Surrogate-model predictions

| crystal | symmetry | system | method | remark | result |
|---|---|---|---|---|---|
| monoclinic HfO2 | - | Br_O substitutional defect next to an extra Cu atom between lattice sites | ML-predicted HSE06 | shallow levels aren't counted | transition level above valence band (+3/+2) 2.06 eV |
| diamond cubic Si | Fd-3m | Cl interstitial immediately neighbouring interstitial Mn | ML-predicted HSE06 | - | complex binding energy with E_F at mid-gap 0.6 eV |
| 4H-SiC | - | single Te atom replacing Si in the first coordination shell of the F_i defect | estimated HSE06 | - | energy gain upon Te_Si(+2) + F_i(-1) → Te_Si–F_i(+1) 1.21 eV |
| wurtzite GaN | P63mc | As_N-Nb_Ga complex | ML-predicted HSE06 | shallow levels aren't counted | +2/+1 transition level relative to the CBM (downward) 1.2 eV |
| monoclinic ZrO2 | - | Al on Zr's site next to Lu on Zr's site | ML-estimated HSE06 | - | binding energy of the -2 complex 0.01 eV |